* Zn on In2AsP(110): ML-r2SCAN interfacial energy γ 0.58 J m-2
* YRh/4H-SiC (0001): ML-r2SCAN interfacial energy γ 1.28 J m-2
* CaAg/AlN (000-1): ML-r2SCAN interfacial energy γ 1.49 J m-2
* Ti₃Pd₅/AlGaN₂ (000-1): ML-r2SCAN interfacial energy γ 0.74 J m-2
* SrVO3 on Si(001): ML-r2SCAN interfacial energy γ -1.72 J m-2
* PtIn₂/Ga₂AsP (001): ML-r2SCAN interfacial energy γ 1.02 J m-2
* ZrGa/AlGaAs₂ (110): ML-r2SCAN interfacial energy γ 0.37 J m-2
* VPt/3C-SiC (001): ML-r2SCAN interfacial energy γ 1.59 J m-2
* CuAl₂/GaN (0001): ML-r2SCAN interfacial energy γ -0.86 J m-2
* ErH₂/BAs (001): ML-r2SCAN interfacial energy γ 0.24 J m-2
* YAg on AlN(10-10): ML-r2SCAN interfacial energy γ 0.96 J m-2
* Au₃Cu/InAlAs₂ (110): ML-r2SCAN interfacial energy γ 0.52 J m-2
* Ir on F-terminated diamond(111): ML-r2SCAN interfacial energy γ -2.50 J m-2
* MgLa on InGaP2(110): ML-r2SCAN interfacial energy γ -2.18 J m-2
* Ta₂Ni/Ge (110): ML-r2SCAN interfacial energy γ 0.73 J m-2
* RhTe₂/O-terminated diamond (001): ML-r2SCAN interfacial energy γ -0.87 J m-2